{"formula": "ZrTiNi₅O₁₁", "sg": "P1, no. 1", "case": "at 300 kelvin", "xc": "ML-r2SCAN+U", "median group speed of heat-conducting phonon modes [km s⁻¹]": 3.67}
{"formula": "Cd₂InGe₈BiTe₉Se₂", "sg": "P1̄, no. 2", "case": "at 300 kelvin", "xc": "ML-r2SCAN+rVV10", "median group speed of heat-conducting phonon modes [km s⁻¹]": 1.36}
{"formula": "SrTb₂S₄", "sg": "Pnma, no. 62", "case": "at 300 kelvin", "xc": "ML-r2SCAN+rVV10", "median group speed of heat-conducting phonon modes [km s⁻¹]": 2.19}
{"formula": "LiNa2P3O9", "sg": "P-1", "case": "at 300 K", "xc": "ML-r²SCAN", "median group speed of heat-conducting phonon modes [km s⁻¹]": 2.62}
{"formula": "RbMgSb", "sg": "P4/nmm", "case": "at 300 K", "xc": "ML-r2SCAN+rVV10", "median group speed of heat-conducting phonon modes [km s⁻¹]": 1.69}
{"formula": "Cu2GeO3", "sg": "P-1", "case": "at 300 K", "xc": "ML-r2SCAN+U", "median group speed of heat-conducting phonon modes [km s⁻¹]": 2.50}
{"formula": "SrAlSe₂", "sg": "I4/mcm, no. 140", "case": "at 300 kelvin", "xc": "ML-r2SCAN+rVV10", "median group speed of heat-conducting phonon modes [km s⁻¹]": 2.11}
{"formula": "Nd3TlO6", "sg": "Pnma", "case": "at 300 K", "xc": "ML-r²SCAN", "median group speed of heat-conducting phonon modes [km s⁻¹]": 2.29}
{"formula": "CaFe₃O(VO₄)₃", "sg": "P2₁/m, no. 11", "case": "at 300 kelvin", "xc": "ML-r2SCAN+U", "median group speed of heat-conducting phonon modes [km s⁻¹]": 3.05}
{"formula": "MgLiBiSe3", "sg": "P21/m", "case": "at 300 K", "xc": "ML-r2SCAN+rVV10", "median group speed of heat-conducting phonon modes [km s⁻¹]": 1.66}
{"formula": "Fr₃YbIn₂I₂O₅", "sg": "P1, no. 1", "case": "at 300 kelvin", "xc": "ML-r²SCAN", "median group speed of heat-conducting phonon modes [km s⁻¹]": 1.39}
{"formula": "BiBaIrO₆", "sg": "P3̄1c, no. 163", "case": "at 300 kelvin", "xc": "ML-r²SCAN", "median group speed of heat-conducting phonon modes [km s⁻¹]": 1.90}
{"formula": "Si67Pd", "sg": "P21/m", "case": "at 300 K", "xc": "ML-r²SCAN", "median group speed of heat-conducting phonon modes [km s⁻¹]": 3.80}
{"formula": "Ca₃RhO₆", "sg": "R3̄, no. 148", "case": "at 300 kelvin", "xc": "ML-r²SCAN", "median group speed of heat-conducting phonon modes [km s⁻¹]": 3.27}
{"formula": "NaHfTlGeO₅", "sg": "P4₂/n, no. 86", "case": "at 300 kelvin", "xc": "ML-r²SCAN", "median group speed of heat-conducting phonon modes [km s⁻¹]": 1.79}
{"formula": "Sn2SeS", "sg": "Pmn21", "case": "at 300 K", "xc": "ML-r2SCAN+rVV10", "median group speed of heat-conducting phonon modes [km s⁻¹]": 1.49}
{"formula": "NaY2AgS4", "sg": "P2/m", "case": "at 300 K", "xc": "ML-r²SCAN", "median group speed of heat-conducting phonon modes [km s⁻¹]": 2.27}
{"formula": "SnGe₂N₄", "sg": "P4̄2m, no. 111", "case": "at 300 kelvin", "xc": "ML-r²SCAN", "median group speed of heat-conducting phonon modes [km s⁻¹]": 3.68}
{"formula": "BiGa₃(BO₃)₄", "sg": "R32, no. 155", "case": "at 300 kelvin", "xc": "ML-r²SCAN", "median group speed of heat-conducting phonon modes [km s⁻¹]": 2.83}
{"formula": "Ba₅Au₂Se₈", "sg": "I4/mmm, no. 139", "case": "at 300 kelvin", "xc": "ML-r²SCAN", "median group speed of heat-conducting phonon modes [km s⁻¹]": 1.57}
{"formula": "MgFeNi₈O₁₁", "sg": "Amm2, no. 38", "case": "at 300 kelvin", "xc": "ML-r2SCAN+U", "median group speed of heat-conducting phonon modes [km s⁻¹]": 3.82}
{"formula": "PrLuSe₃", "sg": "Cmcm, no. 63", "case": "at 300 kelvin", "xc": "ML-r²SCAN", "median group speed of heat-conducting phonon modes [km s⁻¹]": 1.83}
{"formula": "Sr₂Mn(SeO₃)₃", "sg": "P1̄, no. 2", "case": "at 300 kelvin", "xc": "ML-r2SCAN+U", "median group speed of heat-conducting phonon modes [km s⁻¹]": 2.17}
{"formula": "CdMnPdO4", "sg": "Imma", "case": "at 300 K", "xc": "ML-r2SCAN+U", "median group speed of heat-conducting phonon modes [km s⁻¹]": 2.68}